Within ML-r2SCAN+rVV10 shifted to the HSE06 gap, MnYbK2As2 [P-4m2, No. 115] is found to have a refractive index at 589 nm (along c) of 2.8.
Li2MgZn [F-43m] was studied in ML-DFT-r2SCAN, where its Poisson ratio equals 0.24.
Cs3PO4 [Pnma] was studied in ML-r2SCAN shifted to the HSE06 gap, where its Abbe number equals 58.
Ir9Co9Al5Ba3 [P4/mmm, No. 123] was studied in ML-DFT-r2SCAN, where its states at Fermi level equals 0.53 per eV per atom.
Within ML-DFT-r2SCAN, Pd8Al4Sr15 [C2/m, No. 12] is found to have a permittivity at 633 nm (ε2) of 10.
InSr2Mg2 [I4/mmm, No. 139] was studied in ML-DFT-r2SCAN, where its elastic constant (C12) equals 16 GPa.
Sn3CaS4 [I4/mmm, No. 139] was studied in ML-r2SCAN+rVV10, where its cohesive energy equals 4.1 eV/atom.
huntite-type NdGa3B4O12 was studied in ML-r2SCAN+U, where its highest longitudinal phonon frequency at gamma equals 1447 cm-1.